Surrogate-model predictions

| Compound | Theory | Separation work [J/m^2] |
|---|---|---|
| Cu (100) deposited on Pd₄S (100) | estimated r2SCAN+rVV10 | 3.37 |
| Im-3m V(110) on P4/mmm NbIr(110) | estimated r2SCAN+rVV10 | 5.77 |
| TiC (100) deposited on CoB (001) | estimated r2SCAN+rVV10 | 3.43 |
| Hf (0001) deposited on Mo₂B (101) | estimated r2SCAN+rVV10 | 5.03 |